Learned estimates of DFT results for materials that may not exist (not first-principles results):

Calculations on a (01-17) slab of trigonal Nb4N in P3_121, no. 152 with ML-DFT (r2SCAN) yield an E_surf of 2.44 J/m².